All results below come from a machine-learned surrogate that estimates what the named method would give; none is a calculation or measurement. Some random noise has been added.

In the case of an extra O atom between lattice sites at the plane of contact between amorphous SiO2 and Ge(001) (remark: an idealized interface; a learned potential made the glass), the segregation energy (dopant energy at the best interface site minus that inside the semiconductor) from ML-predicted r2SCAN is -0.5 eV.
The predicted cluster binding energy (isolated neutral vacancy and dopants minus the neutral cluster) for the SnIn3V cluster in silicon, using ML-predicted HSE06, is 5.92 eV.
Q: What is the ML-predicted r2SCAN segregation energy (negative when the best interface site is more stable than a site inside the semiconductor) for an interface between YB2 (relaxed from COD 1510853) and Ge(001) containing S occupying one Ge site (remark: an idealized interface)? A: -4.0 eV.
Note that the ML-predicted r2SCAN+rVV10 work of separation after relaxation for the Au(111)/NbN(001) (rock salt structure) stack with an amount of H equivalent to 0.62 ML between the layers (remark: this method has passed no lab check, and failed one on pairs that react) is 1.1 J/m².
The association energy (energy released on pairing, with all species neutral) that ML-predicted HSE06 assigns to a pair of adjacent defects in InGaAs2 (P-4m2) comprising the Cd-on-In substitution and the Au interstitial is 0.39 eV.
The ML-predicted r2SCAN+rVV10 prediction for the interfacial work of separation of Pb(111)/V-ended 211 MAX-type V2AlC(0001) with O at a dose of 5.4e14 cm^-2 between film and substrate (remark: this method has passed no lab check, and failed one on pairs that react) is 1.07 J/m².
If you need the defect-defect binding energy for the Ag-on-Ge substitution and the Si monovacancy in adjacent positions in the SiGe, ordered as zinc blende (the real alloy is random) lattice (remark: all defects neutral), ML-predicted HSE06 gives about 2.1 eV.
The entry for a film of Ag(001) on molybdenum disilicide-type WSi2(001) with N at a dose of 1.3e15 cm^-2 at the interface (remark: this method has passed no lab check, and failed one on pairs that react) records the ML-predicted r2SCAN+rVV10 work of separation as 1.5 J/m².
The ML-predicted r2SCAN prediction for the interfacial segregation energy (energy at the preferred interface site, taking the semiconductor interior as zero) of an extra Zr atom between lattice sites at the plane of contact between NbCr2 and Si(111) (remark: an idealized interface) is about -2.89 eV.
